Hg2IKO2 in P6_222, at 300 K
functional: ML-DFT (r2SCAN)
constant-volume heat capacity: 1.46 MJ/(m³ K)

As4Ni3Ti3 in I-43d, at 300 K
functional: ML-DFT (r2SCAN)
constant-volume heat capacity: 2.62 MJ/(m³ K)

Ba3O7Te2 in P3_1, at 300 K
functional: ML-DFT (r2SCAN)
constant-volume heat capacity: 1.67 MJ/(m³ K)

AsCdHO3 in R-3, at 300 K
functional: ML-DFT (r2SCAN)
constant-volume heat capacity: 2.06 MJ/(m³ K)

ScSb3Te6 in R-3m, at 300 K
functional: ML-r2SCAN+rVV10
constant-volume heat capacity: 1.24 MJ/(m³ K)

CA2 in C2/c, at 300 K
functional: ML-DFT (r2SCAN)
constant-volume heat capacity: 2.22 MJ/(m³ K)

MgMnN3Na3 in R-3, at 300 K
functional: ML-DFT (r2SCAN)
constant-volume heat capacity: 2.37 MJ/(m³ K)

Sr2CoMoO6 in Fm-3m, at 300 K
functional: ML-r2SCAN+U
constant-volume heat capacity: 2.70 MJ/(m³ K)

BaCaMnTe3 in Cmcm, at 300 K
functional: ML-r2SCAN+rVV10
constant-volume heat capacity: 1.20 MJ/(m³ K)

AgBiHfS4 in Cm, at 300 K
functional: ML-DFT (r2SCAN)
constant-volume heat capacity: 1.64 MJ/(m³ K)

NiRuSe4 in P21/c, at 300 K
functional: ML-DFT (r2SCAN)
constant-volume heat capacity: 2.15 MJ/(m³ K)

columbite-type zinc metavanadate, at 300 K
functional: ML-r2SCAN+U
constant-volume heat capacity: 3.02 MJ/(m³ K)